Approximate values from a learned model for possibly hypothetical materials

Q: What does ML-r2SCAN+rVV10 shifted to the HSE06 gap give for orthorhombic La3BTe6 in Cmc21?
A: The refractive index at a wavelength of 589 nm is 3.52.